# Output of a DFT surrogate for real and hypothetical materials (not first-principles results)

ML-r2SCAN+rVV10 with HSE06 band edges gives a cubic TiW(111) [bcc (111)]/orthorhombic LaRhO$_3$(100) stack (remark: this method failed a lab check) a Schottky barrier to the conduction band of 0.77 eV.

ML-r2SCAN+rVV10 with HSE06 band edges predicts that Fm-3m Ag(110) on Fm-3m SrF2(111) (remark: this method failed a lab check) has a Schottky barrier to the conduction band of 3.12 eV.

ML-r2SCAN+rVV10 with HSE06 band edges predicts that a hexagonal Ti$_3$Al(20$\bar{2}$1)/cubic CaO(100) stack (remark: this method failed a lab check) has a Schottky barrier to the conduction band of 0.96 eV.

ML-r2SCAN+rVV10 with HSE06 band edges predicts that a tetragonal CuAl$_2$(101)/orthorhombic Ba$_2$ZnAs$_2$(010) stack (remark: this method failed a lab check) has a Schottky barrier to the conduction band of 0.30 eV.

ML-r2SCAN+rVV10 with HSE06 band edges gives a trigonal Ti$_6$O(0001)/rhombohedral GeSb$_2$Te$_4$(0001) stack (remark: this method failed a lab check) a Schottky barrier to the conduction band of -0.14 eV.

ML-r2SCAN+rVV10 with HSE06 band edges predicts that a cubic RhSi(110)/tetragonal CuBSe$_2$(110) stack (remark: this method failed a lab check) has a Schottky barrier to the conduction band of 1.58 eV.

ML-r2SCAN+rVV10 with HSE06 band edges gives a hexagonal MoP(10$\bar{1}$1)/orthorhombic Y$_3$TaO$_7$(110) stack (remark: this method failed a lab check) a Schottky barrier to the conduction band of 1.43 eV.

ML-r2SCAN+rVV10 with HSE06 band edges gives a tetragonal Nb$_3$Si$_2$(111)/rhombohedral AlF$_3$(0001) stack (remark: this method failed a lab check) a Schottky barrier to the conduction band of 3.10 eV.

ML-r2SCAN+rVV10 with HSE06 band edges predicts that a cubic NiAl(110)/cubic K$_2$Se(110) stack, coincidence cell 2 (remark: this method failed a lab check) has a Schottky barrier to the conduction band of 0.66 eV.

ML-r2SCAN+rVV10 with HSE06 band edges predicts that a cubic CoSi$_2$(111)/cubic Mg$_3$NF$_3$(100) stack (remark: this method failed a lab check) has a Schottky barrier to the conduction band of 2.33 eV.

ML-r2SCAN+rVV10 with HSE06 band edges predicts that a cubic LaPd$_3$(100)/orthorhombic CaZrO$_3$(010) stack (remark: this method failed a lab check) has a Schottky barrier to the conduction band of 1.68 eV.

ML-r2SCAN+rVV10 with HSE06 band edges gives a cubic ThTe(110)/tetragonal InGaP$_2$(100) [zincblende (110)] stack, coincidence cell 3 (remark: this method failed a lab check) a Schottky barrier to the conduction band of 0.79 eV.